Surrogate-model predictions

{"compound": "zinc-blende SiGe", "system": "vacancy of Si next to interstitial C, an ordered alloy", "method": "surrogate HSE06", "binding energy (positive if they attract) (Fermi level at the conduction band's bottom) [eV]": 1.92}
{"compound": "rutile TiO2", "space_group": "P42/mnm", "system": "Mn_Ti-Ni_i pair", "method": "ML-predicted HSE06", "binding energy for E_F pinned at the host's own trapped hole's level [eV]": -0.09}
{"compound": "monoclinic ZrO2", "space_group": "P21/c", "system": "nearest-neighbour configuration of substitutional Mg on the Zr site and the Cr interstitial", "method": "surrogate HSE06", "binding energy of the complex formed via Mg_Zr(-2) + Cr_i(+1) → Mg_Zr–Cr_i(-1) [eV]": 1.1}
{"compound": "InGaZnO4", "space_group": "P2/m", "system": "Te on the O sublattice adjacent to substitutional Al on the In site, an ordered alloy", "method": "estimated HSE06", "binding energy of the pair in charge state +2 [eV]": 0.78}
{"compound": "theta-Al2O3", "space_group": "C2/m", "system": "Br on O's site next to Ti on Al's site", "method": "ML-estimated HSE06", "binding energy (positive if they attract) (Fermi level at the conduction band's bottom) [eV]": 0.6}
{"compound": "cubic CeO2", "system": "F_i interstitial beside calcium in place of one cerium atom", "method": "ML-estimated HSE06", "binding energy, neutral complex from neutral partners [eV]": 0.21}
{"compound": "monoclinic HfO2", "system": "1NN complex of one N atom in an interstitial position with a single N interstitial", "method": "ML-estimated HSE06", "energy lowering upon pairing, N_i(-3) + N_i(-3) → N_i–N_i(-6) [eV]": -1.05}
{"compound": "wurtzite ZnO", "system": "nearest-neighbor pair of a H_i interstitial and yttrium on the zinc site", "method": "surrogate HSE06", "E_B (neutral) [eV]": -0.24}